Machine-learning estimates, not calculations

Calculations on a film of cubic Bi2Ru2O7(111) on trigonal Sb2Te(0001) with estimated r²SCAN+rVV10 yield a work of separation of 0.71 J/m².

Calculations on a film of cubic TbHg(110) on cubic VRh3(100) with estimated r²SCAN+rVV10 yield a work of separation of 3.58 J/m².

With estimated r²SCAN+rVV10, we obtain for a film of monoclinic ZrTe3(001) on rhombohedral NiS(10-11) a work of separation of 0.43 J/m².

Calculations on a film of cubic Cu(111) on hexagonal Be(0001) with estimated r²SCAN+rVV10 yield a work of separation of 3.47 J/m².

Calculations on a film of tetragonal Mo5Si3(110) on orthorhombic GaO2H(100) with estimated r²SCAN+rVV10 (remark: this method failed a lab check: work of separation) yield a work of separation of 1.28 J/m².

With estimated r²SCAN+rVV10, we obtain for I4/mcm Ir3Si(001) on Fd-3m Bi2Ir2O7(100) a work of separation of 2.3 J/m².

Calculations on a film of orthorhombic PdGe(101) on hexagonal BeO(10-10) with estimated r²SCAN+rVV10 (remark: this method failed a lab check: work of separation) yield a work of separation of 0.75 J/m².

Calculations on a film of monoclinic TaSe3(001) on cubic Co2FeAl(110) with estimated r²SCAN+rVV10 yield a work of separation of 1.75 J/m².

With estimated r²SCAN+rVV10, we obtain for a film of tetragonal CuGaSe2(110) on cubic AlAs(100) a work of separation of 0.9 J/m².

Calculations on a film of cubic NdCd(100) on cubic Cs(100) with estimated r²SCAN+rVV10 yield a work of separation of 0.67 J/m².

Calculations on a film of cubic CdO(100) on orthorhombic Cs2P3(111) with estimated r²SCAN+rVV10 yield a work of separation of 0.44 J/m².

Calculations on a film of orthorhombic Cu3Ge(100) on orthorhombic TcP3(100) with estimated r²SCAN+rVV10 (remark: this method failed a lab check: work of separation) yield a work of separation of 2.14 J/m².

With estimated r²SCAN+rVV10, we obtain for a film of tetragonal CuAu(110) on cubic MgAg(110) a work of separation of 2.51 J/m².

Calculations on P213 RhSi(100) on Cmcm ZrGe2(010) with estimated r²SCAN+rVV10 yield a work of separation of 2.61 J/m².

With estimated r²SCAN+rVV10, we obtain for Pm-3m Sc3InN(100) on I-42m Cu2CdSiTe4(001) (remark: this method failed a lab check: work of separation) a work of separation of 2.41 J/m².

Calculations on a film of cubic LaPd3(110) on cubic Rb2O(110) with estimated r²SCAN+rVV10 (remark: this method failed a lab check: work of separation) yield a work of separation of 1.16 J/m².

Calculations on a film of hexagonal Pd2Si(10-10) on monoclinic LuTaO4(11-1) with estimated r²SCAN+rVV10 (remark: this method failed a lab check: work of separation) yield a work of separation of 0.85 J/m².

Calculations on a film of cubic ScSe(100) on orthorhombic Ba3GeO(010) with estimated r²SCAN+rVV10 (remark: this method failed a lab check: work of separation) yield a work of separation of 0.83 J/m².

Calculations on a film of tetragonal Co2B(211) on tetragonal PtS(101) with estimated r²SCAN+rVV10 (remark: this method failed a lab check: work of separation) yield a work of separation of 2.32 J/m².

Calculations on a film of orthorhombic SrSn(001) on cubic TiNiSn(110) with estimated r²SCAN+rVV10 (remark: this method failed a lab check: work of separation) yield a work of separation of 1.85 J/m².

With estimated r²SCAN+rVV10, we obtain for a film of cubic Ni3Si(110) on orthorhombic BaPd(010) a work of separation of 2.07 J/m².

With estimated r²SCAN+rVV10, we obtain for a film of tetragonal AuBr(001) on monoclinic AlNbO4(001) a work of separation of 0.19 J/m².

Calculations on P63/mmc V2AlC(0001) on Fd-3m LaNi2(100) with estimated r²SCAN+rVV10 yield a work of separation of 3.65 J/m².

Calculations on a film of cubic NbC(100) on hexagonal Tc(0001) with estimated r²SCAN+rVV10 yield a work of separation of 3.52 J/m².

Calculations on a film of cubic ThN(100) on cubic ZnCr2O4(100) with estimated r²SCAN+rVV10 (remark: this method failed a lab check: work of separation) yield a work of separation of 3.34 J/m².

Calculations on Sc(0001)/Mo2N(001) (anti-anatase structure) with estimated r²SCAN+rVV10 (remark: this method has passed no lab check, and failed one on pairs that react) yield a work of separation of 3.82 J/m².

Calculations on a film of monoclinic SrAl4O7(001) on tetragonal AgInTe2(110) with estimated r²SCAN+rVV10 yield a work of separation of 0.95 J/m².

Calculations on Cu(001) on HfN(001) (rock salt structure) with estimated r²SCAN+rVV10 (remark: this method has passed no lab check, and failed one on pairs that react) yield a work of separation of 2.74 J/m².

With estimated r²SCAN+rVV10, we obtain for a film of trigonal Tm2O2S(0001) on tetragonal ScPO4(100) a work of separation of 1.14 J/m².

With estimated r²SCAN+rVV10, we obtain for Ti(0001)/MgTiO3(0001) (ilmenite structure) (remark: this method failed a lab check: a work of adhesion's change between two substrates) a work of separation of 2.53 J/m².

Calculations on a film of tetragonal Ca3BN3(110) on orthorhombic Ge2ON2(110) with estimated r²SCAN+rVV10 yield a work of separation of 2.03 J/m².

With estimated r²SCAN+rVV10, we obtain for I-43d Y2C3(100) on Fm-3m LaSe(100) a work of separation of 1.2 J/m².